Estimates for ideal, clean interfaces

- I4/mcm Ta2Ni(110) on Fm-3m LaS(100): ML-predicted r²SCAN+rVV10 interfacial work of separation 2.74 J/m^2
- I4/mcm W2B(001) on Pnma CaSnO3(010): ML-predicted r²SCAN+rVV10 (remark: this method failed a lab check: work of separation) interfacial work of separation 3.91 J/m^2
- rhombohedral InF₃(01-12) with an orthorhombic Ta₃N₅(001) overlayer: ML-predicted r²SCAN+rVV10 interfacial work of separation 1.14 J/m^2
- cubic RhSi(100) with a tetragonal WSi₂(001) overlayer: ML-predicted r²SCAN+rVV10 interfacial work of separation 3.41 J/m^2
- orthorhombic YCuS₂(001) with a rhombohedral KHoS₂(0001) overlayer: ML-predicted r²SCAN+rVV10 interfacial work of separation 0.56 J/m^2
- tetragonal ZrAl₃(001) with a cubic ErSb(100) overlayer: ML-predicted r²SCAN+rVV10 interfacial work of separation 1.56 J/m^2
- tetragonal SrGa₄(101) with an orthorhombic NiSi(001) overlayer: ML-predicted r²SCAN+rVV10 interfacial work of separation 2.12 J/m^2
- Au(001)/B-terminated VB₂(0001) (aluminium diboride structure): ML-predicted r²SCAN+rVV10 (remark: this method has passed no lab check, and failed one on pairs that react) interfacial work of separation 2.58 J/m^2
- cubic Nb₃Ge(100) with a cubic NiMnSb(111) overlayer: ML-predicted r²SCAN+rVV10 interfacial work of separation 3.45 J/m^2
- rhombohedral CdCl₂(0001) with a cubic ScS(100) overlayer: ML-predicted r²SCAN+rVV10 (remark: this method failed a lab check: work of separation) interfacial work of separation 0.37 J/m^2
- tetragonal HfO₂(001) with an orthorhombic ScAlN₂(010) [wurtzite (10-10)] overlayer: ML-predicted r²SCAN+rVV10 interfacial work of separation 2.28 J/m^2
- Fd-3m LaPt2(110) on Pm-3m TiIr3(100): ML-predicted r²SCAN+rVV10 interfacial work of separation 3.7 J/m^2
- cubic NaCl(100) with a tetragonal AlGaAs₂(001) [zincblende (100)] overlayer: ML-predicted r²SCAN+rVV10 interfacial work of separation 0.38 J/m^2
- trigonal CaIr₂P₂(10-10) with an α-Ta(110) overlayer: ML-predicted r²SCAN+rVV10 (remark: this method failed a lab check: work of separation) interfacial work of separation 2.66 J/m^2
- rhombohedral AlF₃(01-12) with a hexagonal Pt₂Ge(10-10) overlayer: ML-predicted r²SCAN+rVV10 (remark: this method failed a lab check: work of separation) interfacial work of separation 0.36 J/m^2
- I-42d CuGaSe2(101) on P3121 BeF2(10-10): ML-predicted r²SCAN+rVV10 interfacial work of separation 0.4 J/m^2